amorphous SiO₂–HfO₂ dielectric stack incorporating a layer of Sc–Te–O with cation fractions of 75% Sc and 25% Te by ML-DFT (r2SCAN) (remark: a learned potential made the glass; this method failed a lab check; the HfO2 is largely crystalline) -> threshold shift -0.282 V
amorphous P₂₇.₂₉Al₂.₄₅Nb₀.₉₂O₅₉.₆₃N₉.₇₁ by ML-r2SCAN+rVV10 (remark: a learned potential made the glass) -> Young's modulus 68 GPa
tetragonal SrLa₂O₂ (I4/mmm, tetragonal), (105) slab by ML-r2SCAN+rVV10 -> surface energy 0.62 J/m²
amorphous Si₂₀.₆Ta₁₁.₆Al₅.₂O₃₁.₃N₃₁.₃ by ML-DFT (r2SCAN) (remark: a learned potential made the glass) -> static dielectric constant 11.1
rhombohedral Bi₂Te₃(0001) grown on orthorhombic Au₂O₃(110), fit 2 by ML-r2SCAN+rVV10 with HSE06 band edges -> valence offset (film less substrate) 0.66 eV
a-Y₂Si₂O₇/4H-SiC stack by ML-r2SCAN with hybrid band edges (remark: a learned potential made the glass; this method failed a lab check) -> electron barrier 1.56 eV
triclinic Fe₂RuO₅ (P1̄, triclinic) by ML-DFT (r2SCAN) -> predicted band gap 0.12 eV
triclinic Sr₂CaEr₂Rh₄O₁₂ (P1̄, triclinic), temperature: 300 by ML-DFT (r2SCAN) -> mean lattice thermal conductivity with one isotope of each element at 300 K by the Boltzmann equation in r2SCAN 4.3 W/(m K)
Sr3ScInSb4 (Cc) by ML-DFT (r2SCAN) -> static dielectric constant 17.6
monoclinic Sc₂Bi₂TeS₃ (C2, monoclinic) by ML-hybrid DFT (HSE06) -> electronic permittivity 12.1
monoclinic Cu₂Al₂Te₃S (C2, monoclinic), point defect V_{S} by ML-hybrid DFT (HSE06) (remark: further charges may be stable) -> transition level above valence band (0/-1) 1.38 eV
a-Y₀.₆Al₀.₄O₁.₅/4H-SiC stack by ML-r2SCAN with hybrid band edges (remark: a learned potential made the glass; this method failed a lab check) -> electron barrier 0.57 eV
Sr₃Ca/a-ZrO₂ gate stack by ML-DFT (r2SCAN) (remark: a learned potential made the glass) -> unrelaxed work of separation 3.11 J/m²
trigonal K₄Zr₅O₁₂ (P3̄m1, trigonal) by ML-DFT (r2SCAN) -> static dielectric constant 18.8
tetragonal MgHgZn₂Te₄ (I4̄2m, tetragonal), (110) slab by ML-r2SCAN+rVV10 -> surface energy 0.39 J/m²
Sc8Al3Tl6Ir3 (P-4), Al and Sc on each other's sites, charge: 0 by ML-DFT (r2SCAN) -> energy to exchange two nearby atoms 0.85 eV
cubic GaSb₂₆Te₂₇ (Fm3̄m, cubic) by ML-HSEsol -> predicted band gap 0.00 eV
orthorhombic Y₂ZrCu₃Au₃ (Amm2, orthorhombic) by ML-DFT (r2SCAN) -> plasma frequency 3.66 eV
amorphous Ge27As5Se68 by ML-r2SCAN+rVV10 (remark: a learned potential made the glass) -> formation energy -0.16 eV/atom
orthorhombic Cs₄Zn₃F₁₀ (Cmce, orthorhombic), (001) slab by ML-DFT (r2SCAN) -> surface energy 0.28 J/m²
Nb16FeCo7Si16 (Pnnm) by ML-DFT (r2SCAN) -> formation energy -0.66 eV per atom
tetragonal SrTiO₃ (P4mm, tetragonal) by ML-hybrid DFT (HSE06) -> electronic permittivity 4.89
a-Si₂Ta₂O₉/ML WSe₂ stack by ML-r2SCAN with hybrid band edges (remark: a learned potential made the glass; this method failed a lab check) -> electron barrier 0.55 eV
Ca5In2Te6 (R-3m) by ML-DFT (r2SCAN) -> static dielectric constant 18.6
amorphous (Ge₀.₆Ti₀.₃₃Hf₀.₀₇)O₂ by ML-DFT (r2SCAN) (remark: a learned potential made the glass) -> static dielectric constant 10.3
CaNi4O8 (R-3m) by ML-hybrid DFT (HSE06) -> electronic permittivity 5.79
Al(001) on top of Sc₂O₃(110) by ML-r2SCAN+rVV10 (remark: this method failed a lab check) -> work of separation 1.10 J/m²
a-Ti₀.₇Zr₀.₃O₁.₄₅N₀.₃₆/GaN stack by ML-r2SCAN with hybrid band edges (remark: a learned potential made the glass; this method failed a lab check) -> electron barrier 0.31 eV
tetragonal W₂B (I4/mcm, tetragonal), vacancy-mediated W self-diffusion, path: the easiest by ML-r2SCAN on a learned potential's paths -> migration barrier 2.90 eV
amorphous Al₂₈.₃Pb₈.₇Ti₄.₆O₅₄.₃N₄.₁ by ML-r2SCAN+rVV10 (remark: a learned potential made the glass) -> formation energy -2.80 eV/atom
ErBi2O4Cl (P4/mmm) by ML-DFT (r2SCAN) (remark: without LO-TO splitting) -> highest zone-center phonon 550 cm⁻¹
crystalline NiPt on amorphous ZrO2 by ML-DFT (r2SCAN) (remark: a learned potential made the glass; this method failed a lab check) -> effective work function 4.93 eV